Output of a DFT surrogate for real and hypothetical materials (not first-principles results).

At the ML-r2SCAN+U level, BaY2CuO5 (Y211) in Pnma, No. 62 shows a ΔE to next VB (same spin) of 0.00 eV. At the ML-r2SCAN+U level, IrFeO(VO4) in P21/c shows a ΔE to next VB (same spin) of 0.01 eV. At the ML-r2SCAN+U level, MoTcBa2O6 in I4/mmm, No. 139 shows a ΔE to next VB (same spin) of 0.05 eV. According to ML-r2SCAN+U, NbMnP2O6 in P-6c2, No. 188 has a ΔE to next VB (same spin) of 0.03 eV.